Rough figures, taken from calculations and perturbed at random

Within approximate HSE, Cd on Ga's site next to interstitial Ga in wurtzite GaN [P63mc] is found to have a binding energy (positive if they attract) (Cd_Ga(-1) + Ga_i(+3) → Cd_Ga–Ga_i(+2)) of 2.27 eV.

A defect pair of a substitutional C impurity at the Al site and a substitutional C impurity at the Al site in alpha-alumina was studied in approximate HSE, where its binding energy (positive if they attract) (C_Al(+1) + C_Al(+2) → C_Al–C_Al(+3)) equals 0.61 eV.